The following values are all machine-learning estimates of the named functional's results, rather than calculations or measurements. Some random noise has been added.

Note on an interstitial Fe atom at the buried interface of Hf3Si2-covered Si(001) (remark: an idealized interface): minimum segregation energy (interface minus semiconductor interior, at the most favourable site) with surrogate r2SCAN is -2.2 eV.
For the Na interstitial at the interface that Si(001) forms with amorphous Ta0.7La0.3O2.2 (remark: an idealized interface; a learned potential made the glass), surrogate r2SCAN gives the segregation energy per atom (most stable interface position minus a position inside the semiconductor) as -3.30 eV.
The short answer is that the surrogate r2SCAN interfacial segregation energy (energy at the preferred interface site, taking the semiconductor interior as zero) for Zn on the Si sublattice located at the SiGe(001)/Na (bcc) boundary (remark: an idealized interface) is -0.4 eV.
What does surrogate r2SCAN give for the segregation energy (minimum dopant energy over interface sites minus its energy within the semiconductor) of one Al atom in an interstitial position where Yb3Si5 meets SiGe(001) (remark: an idealized interface)? about -3.0 eV.
When a single H interstitial at the interface of Si(111) with an overlayer of Bi (remark: an idealized interface) is treated with surrogate r2SCAN, the interface segregation energy (lowest-energy interface site minus semiconductor bulk site) is about -1.3 eV.
